Machine-learning estimates, not calculations

Ga2O3(100) [C2/m]/GeTe(111) [Fm-3m] interface
functional: ML-predicted r2SCAN+rVV10
work of separation: 0.34 J/m²

PbS(100) [Fm-3m]/SnF3(100) [Fm-3m] interface
functional: ML-predicted r2SCAN+rVV10
work of separation: 0.24 J/m²

TaRu(101) [P4/mmm]/CuAlO2(11-20) [R-3m] interface
functional: ML-predicted r2SCAN+rVV10
remark: this method failed a lab check: work of separation
work of separation: 2.53 J/m²

P63/mmc TiSe(10-10) on Immm V3B4(110)
functional: ML-predicted r2SCAN+rVV10
work of separation: 2.23 J/m²

Sr(111) on top of N-terminated tungsten carbide-structured TaN(0001)
functional: ML-predicted r2SCAN+rVV10
remark: this method has passed no lab check, and failed one on pairs that react
work of separation: 3.58 J/m²

Cmce BaB2Se6(001) on F-43m AlAs(110)
functional: ML-predicted r2SCAN+rVV10
work of separation: 0.3 J/m²

FeNi3(110) [Pm-3m]/AgGaTe2(110) [I-42d] interface
functional: ML-predicted r2SCAN+rVV10
remark: this method failed a lab check: work of separation
work of separation: 2.25 J/m²

Gd2BiO2(001) [I4/mmm]/GaAs(110) [F-43m] interface
functional: ML-predicted r2SCAN+rVV10
remark: this method failed a lab check: work of separation
work of separation: 1.77 J/m²